## Fe(110) contact to 1L-GaSe
ML-r2SCAN+rVV10 results
unrelaxed work of separation: 1.07 J/m²

## Td-WTe2 contact to 1L-MoSi2N4
ML-r2SCAN+rVV10 results
unrelaxed work of separation: 0.26 J/m²

## W(111) contact to 1L-MoSe2
ML-r2SCAN+rVV10 results
unrelaxed work of separation: 1.73 J/m²

## Pt3Sn(111) contact to 1L-Sb2Te3
ML-r2SCAN+rVV10 results
unrelaxed work of separation: 1.30 J/m²

## 1T-TaSe2 contact to 1L-ZrSe2
ML-r2SCAN+rVV10 results
unrelaxed work of separation: 0.27 J/m²

## Zn(10-10) contact to 1L-SnS
ML-r2SCAN+rVV10 results
unrelaxed work of separation: 0.52 J/m²

## monolayer MoTe2 on PdTe2
ML-r2SCAN+rVV10 results
unrelaxed work of separation: 0.31 J/m²

## monolayer SnSe2 on Zn(0001)
ML-r2SCAN+rVV10 results
unrelaxed work of separation: 0.65 J/m²

## ZrTe2 contact to 1L-BiOCl
ML-r2SCAN+rVV10 results
unrelaxed work of separation: 0.21 J/m²

## Ni(100) contact to 1L-α-In2Se3 (octahedral In down)
ML-r2SCAN+rVV10 results
unrelaxed work of separation: 4.27 J/m²

## Zr(0001) contact to 1L-BiOI
ML-r2SCAN+rVV10 results
unrelaxed work of separation: 1.17 J/m²

## Ti3C2Cl2 contact to 1L-WS2
ML-r2SCAN+rVV10 results
unrelaxed work of separation: 0.29 J/m²

## VN(100) contact to 1L-WS2
ML-r2SCAN+rVV10 results
unrelaxed work of separation: 0.57 J/m²

## ZrSiS contact to 1L-MoSSe (S side down)
ML-r2SCAN+rVV10 results
unrelaxed work of separation: 0.31 J/m²

## HfSiS contact to 1L-PtSe2
ML-r2SCAN+rVV10 results
unrelaxed work of separation: 0.30 J/m²

## HfN(100) contact to 1L-GaS
ML-r2SCAN+rVV10 results
unrelaxed work of separation: 1.91 J/m²